Estimates, from a fitted model

Columns: ML-estimated lattice constant c [Å]; ML-estimated thermal conductivity [W/(cm K)]; ML-estimated melting point [K]
Bi4Te2.7S0.3 (R-3m): 50 0.0062 820
trigonal Cr0.99Fe0.01H2O2 (P-3m1, No. 164): 4.63 0.0416 950
tetragonal YbFePO (P4/nmm, No. 129): 8.7 0.0458 1800
rhombohedral Cs2LiCoF6 (R-3m, No. 166): 13.9 0.0116 890
tetragonal NdGaNi (P4/nmm, No. 129): 5.5 0.083 1300
rhombohedral MgPtF6 (R-3, No. 148): 13.9 0.0346 950
Fe2Ge2C (I4/mmm): 8.4 0.0361 1200
rhombohedral NaNb6Se8 (R-3, No. 148): 10.3 0.0153 1700
tetragonal CrH4Rb2 (I4/mmm, No. 139): 10.3 0.0187 660
NaCSe (P6mm): 8.4 0.0224 800
ZnSmO2F (I4/mmm): 11.4 0.0332 1800
Ba2CuTe0.37W0.63O6 (I4/m): 10.1 0.0201 1800
hexagonal La0.99Ce0.01Br2.25I0.75 (P63/m, No. 176): 5.5 0.0078 1000
trigonal K2Ce2La2O7 (P321, No. 150): 11.8 0.0155 2000
rhombohedral Nb2Ni3S2 (R-3m, No. 166): 9.9 0.0440 1500
tetragonal RbNb4O8 (I4/m, No. 87): 7.2 0.0223 2000